Estimated by a model fitted to DFT

Task: estimate the ML-HSE06 result for the silver-carbon pair (AgHf–CO) in hafnium zirconate (space group Pc, no. 7) (an ordered alloy) (remark: shallow levels aren't counted).
Answer: (5+/3+) level's depth below the conduction band minimum 4.63 eV

Task: estimate the ML-estimated HSE06 result for the niobium-copper pair ($\mathrm{Nb_{Al}}$–$\mathrm{Cu_{i}}$) in corundum (aluminium oxide).
Answer: binding energy for $\mathrm{Nb_{Al}}$′ + $\mathrm{Cu_{i}}^{•}$ ⇌ ($\mathrm{Nb_{Al}}$–$\mathrm{Cu_{i}}$)$^{×}$ (isolated defects minus complex) 1.54 eV